Learned estimates of DFT results for materials that may not exist.

Y3ScSn2 (Ibam, no. 72) | ML-r2SCAN | resistivity times mean free path along worst axis 47.2 ×10⁻¹⁶ Ω m²